Surrogate-model predictions

Ti5Al2C3(0001) (R-3m) deposited on Sr3SnO(100) (Pm-3m) by ML-predicted r²SCAN+rVV10 => work of separation per unit area 2.07 J m⁻²